Machine-learning estimates, not calculations

compound; method; remark; result
I4/mmm MoSi2(101) on I41md TaAs(101); ML-r²SCAN+rVV10; -; work of separation (WoS) 2.74 J m-2
P63/mmc Zn(0001) on F-43m TbNiSb(110); ML-r²SCAN+rVV10; this method failed a lab check: work of separation; work of separation (WoS) 1.54 J m-2
Mo3Si(110) on Sn(110); ML-r²SCAN+rVV10; -; work of separation (WoS) 3.57 J m-2
hexagonal NbN(10-11) on ZrGe2(010); ML-r²SCAN+rVV10; -; work of separation (WoS) 3.68 J m-2
Re(0001) on Li2CO3(001) (zabuyelite structure); ML-r²SCAN+rVV10; this method failed a lab check: a work of adhesion's change between two substrates; interfacial cleavage energy 0.42 J m-2
V3B4(112) on Hf2Ge(101); ML-r²SCAN+rVV10; -; work of separation (WoS) 3.98 J m-2
V3Sb(100) on MoP(10-10); ML-r²SCAN+rVV10; -; work of separation (WoS) 3.55 J m-2
NaBr(100) on ZnAl2Te4(100); ML-r²SCAN+rVV10; -; work of separation (WoS) 0.15 J m-2
Cmcm Pd3S(001) on P63/m Nb3Te4(10-10); ML-r²SCAN+rVV10; -; work of separation (WoS) 1.9 J m-2
VNi3(112) on LuPd(110); ML-r²SCAN+rVV10; -; work of separation (WoS) 3.8 J m-2
Im-3m Nb(110) on Fm-3m K2PtCl6(100); ML-r²SCAN+rVV10; this method failed a lab check: work of separation; work of separation (WoS) 0.83 J m-2
V(110) on HfRu(110); ML-r²SCAN+rVV10; -; work of separation (WoS) 4.66 J m-2
PtSi(101) on Nb3Au(110); ML-r²SCAN+rVV10; -; work of separation (WoS) 4.28 J m-2
Ta3AlC2(0001) on ZnO(0001)A; ML-r²SCAN+rVV10; this method failed a lab check: work of separation; work of separation (WoS) 4.23 J m-2
W(110) on top of SrF2(111); ML-r²SCAN+rVV10; this method failed a lab check: a work of adhesion's change between two substrates; interfacial cleavage energy 0.62 J m-2
Lu(0001) on BaZnO2(10-10); ML-r²SCAN+rVV10; this method failed a lab check: work of separation; work of separation (WoS) 3.51 J m-2
HfRu(100) on LaSe(100); ML-r²SCAN+rVV10; -; work of separation (WoS) 2.65 J m-2
Mo3B2(100) on Pb(100); ML-r²SCAN+rVV10; -; work of separation (WoS) 2.24 J m-2
NbIr(100) on AgAlTe2(110); ML-r²SCAN+rVV10; this method failed a lab check: work of separation; work of separation (WoS) 2.25 J m-2
Ni3Sn4(20-1) on Ti(10-10); ML-r²SCAN+rVV10; -; work of separation (WoS) 3.52 J m-2
Mg3Nb6O11(11-20) on SrO(100); ML-r²SCAN+rVV10; -; work of separation (WoS) 1.24 J m-2
P4/mmm TaRu(111) on Pnma BaCu2S2(100); ML-r²SCAN+rVV10; this method failed a lab check: work of separation; work of separation (WoS) 3.39 J m-2
TaAs2(10-1) on HfB2(10-11); ML-r²SCAN+rVV10; -; work of separation (WoS) 1.83 J m-2
Fd-3m MgCu2(111) on Pm-3m FeNi3(111); ML-r²SCAN+rVV10; -; work of separation (WoS) 3.79 J m-2